# A fitted model's guesses for real and hypothetical materials

compound, symmetry, system, method, remark, result
LaGaO3(100) (orthorhombic perovskite type)/Pt(111) interface, -, -, ML-r2SCAN+rVV10 with HSE06 band edges, -, electron Schottky barrier 2.72 eV
Rb3Pb2(TiS3)3I, Pmm2, -, ML-r2SCAN meta-GGA, without LO-TO splitting, highest Γ-point phonon frequency 417 cm⁻¹
Be8Cd8Ge16AsP31, P1, (001) surface, ML-r2SCAN+rVV10, -, ionisation energy 5.37 eV
"In0.375Ga0.625As0.3125P0.6875/AlAsP (P content 50%), strained to GaAs (001)", -, -, ML-HSE06 with spin–orbit coupling, this method failed a lab check, conduction band lineup (second layer measured from the first layer) -0.16 eV